None of the values below was calculated or measured; each is a machine-learned estimate of what the named method would yield. Some random noise has been added.

For Rh(111) on VN(001) with Al at an areal density of 4.3 nm^-2 where the two meet (remark: not checked against measurements), estimated r2SCAN meta-GGA gives the work of adhesion (energy per area to part the interface into relaxed surfaces, leaving the impurity where the energy is lower) as about 1.6 J m⁻².
Estimated r2SCAN meta-GGA interfacial segregation energy (energy at the preferred interface site, taking the semiconductor interior as zero) for one Li atom in an interstitial position where Yb meets Si(110) (remark: an idealized interface): -0.9 eV.
The entry for Fe on Ge's site next to interstitial N in diamond-cubic Ge (Fd-3m) records the estimated HSE06 hybrid DFT E$_{bind}$ (energy cost of separating the pair) for neutral defects as about 1.9 eV.
The table lists the estimated HSE06 hybrid DFT E_b (neutral defects, energy released on pairing) for the (C_Al–Re_Al) defect complex in zinc-blende aluminium arsenide as 0.64 eV.
Result for a pair of adjacent defects in 1L-WSe2 comprising the Hf adatom and Cl on the Se sublattice, estimated HSE06 hybrid DFT level, neutral complex binding energy: 3.2 eV.
The entry for the interface between Pb(111) and Zr-terminated Zr2SnC(0001) containing Ti at a dose of 4.4e14 cm^-2 (remark: this method has passed no lab check, and failed one on pairs that react) records the estimated r2SCAN+rVV10 relaxed work of separation (impurity left on the energetically preferred surface) as 3.1 J m⁻².
Estimated HSE06 hybrid DFT predicts the E_bind for neutral pair from neutral constituents (positive if bound) for the v_{Si}-Fe_{Si} complex in sinoite (Si2N2O) to be 2.80 eV.
Here the segregation energy (negative when the best interface site is more stable than a site inside the semiconductor) for the Er5Si3/Ge(111) heterointerface hosting the H_i defect (remark: an idealized interface) is given by estimated r2SCAN meta-GGA as about -1.63 eV.
For reference, the estimated r2SCAN+rVV10 relaxed film-substrate work of separation for Ni(111) on Hf-terminated SrHfO3(010) with 12.0 Si atoms per square nanometre trapped beneath the film (remark: this method failed a lab check: a work of adhesion's change between two substrates) is about 1.3 J m⁻².
Note that the estimated HSE06 hybrid DFT E_bind (neutral defects, positive = bound) for the Cl_{Ge}-Ti_{i} associate in Ge is 2.2 eV.
What does estimated HSE06 hybrid DFT give for the binding energy of the complex for neutral defects (positive = bound) of the Na interstitial next to the Ag interstitial (Na<sub>i</sub>–Ag<sub>i</sub>) in zincblende silicon carbide? 2.9 eV.
For a system consisting of an interface holding N at 0.18 monolayer coverage between Ag(111) and LaAlO3(10-14) (remark: this method failed a lab check: a work of adhesion's change between two substrates), the estimated r2SCAN+rVV10 relaxed interfacial work of separation is 1.4 J m⁻².
Evaluating the binding energy (positive if they attract) (between neutral defects) for the (C_S–O_i) defect complex in zincblende zinc(II) sulfide (F-43m) with estimated HSE06 hybrid DFT gives 3.57 eV.
Here the segregation energy per atom (most stable interface position minus a position inside the semiconductor) for one F atom in an interstitial position at the plane of contact between Zr5Ge3 and Si(100) (remark: an idealized interface) is given by estimated r2SCAN meta-GGA as -1.78 eV.
At the estimated HSE06 hybrid DFT level, the binding energy (positive if they attract) (between neutral defects) for a hydrogen-on-oxygen substitution paired with vanadium at an interstitial site in rhombohedral LaAlO3 (R-3c) is 2.2 eV.
Question: For a film of NiAl(110) on B-terminated YB2(0001) with F at a dose of 6.4e14 cm^-2 at the interface (remark: not checked against measurements), what is the separation energy per unit area (after relaxation, impurity kept on the side that minimizes the energy) in estimated r2SCAN meta-GGA? Answer: 2.0 J m⁻².
Within estimated r2SCAN meta-GGA, the segregation energy (minimum dopant energy over interface sites minus its energy within the semiconductor) for the Lu3Si5 (AlB2 type with ordered vacancies)/Ge(100) interface with Mn at an interstitial site (remark: an idealized interface) comes to -3.82 eV.
